Machine-learning estimates, not calculations

surrogate HSE06 gives the S_O-Cr_i pair in monoclinic HfO2 (remark: shallow levels aren't counted) a position of the +5/+3 level above the VBM of 1.4 eV.